At the ML-HSE level, hexagonal Ba₅NdScMn₅O₁₇ (space group P6̄m2) shows a hole effective mass m_p* of 4.1 m0.

According to ML-r2SCAN+rVV10, Fr2AsBr5 (space group I4mm) has a hole effective mass m_p* of 2.30 m0.

According to ML-r2SCAN+rVV10, triclinic C₁₃H₁₀BrN₃O (space group P1̄) has a hole effective mass m_p* of 7.6 m0.

According to ML-r²SCAN, CeTh7Mg32N32 (space group P-1) has a hole effective mass m_p* of 3.12 m0.

At the ML-HSE06 with spin-orbit coupling where it matters, averaged at 300 K, over all directions level, CsSrDySe3 (space group P21/c) shows a HSE06 mean hole effective mass m_h* of 0.86 m0.

At the ML-r²SCAN level, monoclinic Tl₃CuMg₂F₉ (space group Cc) shows a hole effective mass m_p* of 9.9 m0.

According to ML-r2SCAN+rVV10, triclinic Mn₃Sb₄(N₂H₄)₂(OH)₂S₈ (space group P1̄) has a hole effective mass m_p* of 6.7 m0.

According to ML-r2SCAN+rVV10, Cu(XeCl2)2(AsCl6)2 (space group Pbam) has a hole effective mass m_p* of 12.7 m0.

According to ML-r²SCAN, rhombohedral Rb₄Sc₃InS₈ (space group R3̄m) has a hole effective mass m_p* of 0.97 m0.

According to ML-r²SCAN, Li6MgO4 (space group P42/nmc) has a hole effective mass m_p* of 3.7 m0.

According to ML-r2SCAN+rVV10, triclinic Zr₂Te₄PtW₂Br₄Cl₂ (space group P1̄) has a hole effective mass m_p* of 1.44 m0.

According to ML-r²SCAN, triclinic SrIn(BF₄)F₂ (space group P1) has a hole effective mass m_p* of 3.10 m0.

According to ML-r²SCAN, CaAl4Si2NiO12 (space group P-1) has a hole effective mass m_p* of 13.2 m0.

At the ML-r²SCAN level, triclinic Al₄Sc₆O₁₅ (space group P1̄) shows a hole effective mass m_p* of 3.7 m0.

According to ML-HSE06 with spin-orbit coupling where it matters, averaged at 300 K, over all directions, Ag2SiP2 (space group I-42d) has a HSE06 mean hole effective mass m_h* of 0.281 m0.

According to ML-r2SCAN+U, orthorhombic Na₂NbO₄ (space group Cmcm) has a hole effective mass m_p* of 5.1 m0.

According to ML-r2SCAN+rVV10, monoclinic Cs₂In₂SnS₆ (space group C2/m) has a hole effective mass m_p* of 1.34 m0.

According to ML-r2SCAN+rVV10, monoclinic Na₂LuBiTe₄ (space group P2/m) has a hole effective mass m_p* of 0.61 m0.

According to ML-r2SCAN+rVV10, rhombohedral RbBaBr₃ (space group R3c) has a hole effective mass m_p* of 7.7 m0.

According to ML-r²SCAN, Ag2HfO3 (space group Cm) has a hole effective mass m_p* of 2.56 m0.

According to ML-r²SCAN, LiYAs2O7 (space group P21) has a hole effective mass m_p* of 8.6 m0.

According to ML-r2SCAN+rVV10, BaPbSn2Se4 (space group P2/m) has a hole effective mass m_p* of 0.184 m0.

At the ML-r2SCAN+U level, rhombohedral Zn₂NiSeO₆ (space group R3) shows a hole effective mass m_p* of 4.6 m0.

At the ML-r2SCAN+rVV10 level, tetragonal antimony pentachloride (SbCl₅) (space group I4̄2d) shows a hole effective mass m_p* of 7.9 m0.

At the ML-r2SCAN+U level, KNi4(PO4)3 (space group Pnnm) shows a hole effective mass m_p* of 8.9 m0.

At the ML-r²SCAN level, orthorhombic Al₆Ga₄CuPN₁₂ (space group Pmn2₁) shows a hole effective mass m_p* of 4.0 m0.

According to ML-r2SCAN+rVV10, averaged at 300 K, tetragonal Na₃AlGaI₇ (space group P4/nmm) has a ⟨m_h*⟩ of 0.86 m0.

At the ML-r²SCAN level, Sr2Mg5Si2P2O8 (space group P-1) shows a hole effective mass m_p* of 1.81 m0.

According to ML-r2SCAN+rVV10, monoclinic Rb₆La₂Sc₄S₃O₉ (space group C2/m) has a hole effective mass m_p* of 2.38 m0.

At the ML-r²SCAN level, La4N2Se3 (space group C2/c) shows a hole effective mass m_p* of 1.49 m0.

At the ML-r2SCAN+rVV10 level, monoclinic C₁₄H₉ClN₂O₂ (space group P2₁) shows a hole effective mass m_p* of 7.8 m0.

According to ML-r²SCAN, monoclinic BiOsSe (space group P2₁/c) has a hole effective mass m_p* of 0.74 m0.